Tm3FeSi3 (C2/m), neutral Si vacancy, Si-rich | ML-r²SCAN | formation enthalpy 2.74 eV
FrK<sub>3</sub>H<sub>4</sub> (No. 139), neutral vacant Fr site (Va<sub>Fr</sub>), Fr-rich | ML-r²SCAN | formation enthalpy 2.19 eV
Pd<sub>3</sub>Au<sub>2</sub>Ga<sub>8</sub> (No. 65), neutral vacant Pd site (Va<sub>Pd</sub>), Pd-rich | ML-r²SCAN | formation enthalpy 1.61 eV
SrCaFe(PO<sub>4</sub>)<sub>2</sub> (No. 2), neutral vacant O site (Va<sub>O</sub>), O-rich | ML-r2SCAN+U | formation enthalpy 4.97 eV